Surrogate-model predictions

compound & theory & remark & work of separation [J/m²] \\
\hline
cubic Co$_{2}$MnSi(111) on top of cubic Th(111) & estimated r²SCAN+rVV10 & - & 3.98 \\
tetragonal Zr$_{5}$Te$_{4}$(100) on top of cubic CeO$_{2}$(110) & estimated r²SCAN+rVV10 & this method failed a lab check: work of separation & 1.13 \\
cubic Al(110) on top of tetragonal Nb$_{5}$Te$_{4}$(110) & estimated r²SCAN+rVV10 & - & 0.83 \\
WC-terminated W$_{2}$C(110) (ζ-Fe2N type)–Cr(110) interface & estimated r²SCAN+rVV10 & this method has passed no lab check, and failed one on pairs that react & 4.47 \\